{"formula": "Fm-3m Pd(100) on R-3 Te4O9(0001)", "xc": "ML-r2SCAN+rVV10", "remark": "this method failed a lab check", "work of separation W_sep [J/m²]": 1.00}